These calculated values have been blurred a little, so none is exact

Crystal; Symmetry; Case; Method; Remark; Result
theta-Al2O3; C2/m; 1NN complex of a vacancy left by a missing Al atom with Mg at a site normally held by Al; approximate HSE06; "Mg_Al–v_Al(-3) may not be converged; Mg_Al–v_Al can rearrange into a lower defect"; binding energy (positive if they attract) (Mg_Al(-1) + v_Al(-2) → Mg_Al–v_Al(-3)) -0.67 eV
rutile TiO2; -; substitutional F on the O site and Nb on the Ti sublattice side by side; approximate HSE06; sensitive to the host's soft mode; energy released by the reaction F_O(0) + Nb_Ti(+1) → F_O–Nb_Ti(+1) -0.12 eV
bixbyite In2O3; -; interstitial O next to interstitial O; approximate HSE06; -; complex binding energy for total charge +1 0.5 eV
monoclinic ZrO2; -; Nb substituting for Zr; approximate HSE06; -; 0/-1 level, VBM-referenced 3.91 eV
rock-salt MgO; -; Ga(i), q = +1; approximate r2SCAN; -; rate-limiting migration barrier (in all three dimensions) 1.93 eV
HfO2; P21/c; migration of interstitial C, monoclinic, charge +4; approximate r2SCAN; -; rate-limiting migration barrier (along [0 0 1]) 0.91 eV
Si; Fd-3m; Pt atom at an interstitial site with charge 0, diamond-cubic; approximate r2SCAN; -; migration barrier (in all three dimensions) 0.42 eV
wurtzite AlN; P63mc; nearest-neighbour configuration of a single Mg atom replacing Al and Ca occupying one Al site; approximate HSE06; -; energy of the -1/-2 transition above the valence band top 1.69 eV
β-Ga2O3; C2/m; F on O's site next to a vacancy of Ga; approximate HSE06; -; thermodynamic +1/0 level above the valence band 0.36 eV
GaN; P63mc; iron migration by the interstitial mechanism, wurtzite, charge +1, unpaired electrons: 3; approximate HSE06; -; energy barrier for diffusion (excluding formation) (within the (0 0 1) plane) 1.42 eV
α-quartz SiO2; -; H interstitial paired with a single Sn atom replacing Si at nearest-neighbour distance; approximate HSE06; -; stabilization energy of the pair in Sn_Si(0) + H_i(+1) → Sn_Si–H_i(+1) 0.37 eV
4H-silicon carbide; -; P at the Si position neighboring vanadium at the Si position; approximate HSE06; at or just beyond a band edge in HSE06; Ec − ε(-/0) 0.14 eV
c-BAs; -; C at a site normally held by As with the V_As defect as its nearest neighbour; approximate HSE06; "C_As–v_As(0) can rearrange into a lower defect; v_As(0) can rearrange into a lower defect"; binding energy (positive if they attract) (Fermi level at mid-gap) 0.76 eV
h-BN; -; Be on B's site next to interstitial H; approximate HSE06; -; binding energy (positive if they attract) (Be_B(-1) + H_i(+1) → Be_B–H_i(0)) 1.99 eV
germanium; -; Sn at a Ge site beside C at a Ge site; approximate HSE06; -; charge-neutral pair binding energy -0.04 eV
hexagonal La2O3; -; substitutional Hf on the La site adjacent to a vacant O site; approximate HSE06; -; binding energy for Hf_La(+1) + v_O(+2) → Hf_La–v_O(+3) 0.58 eV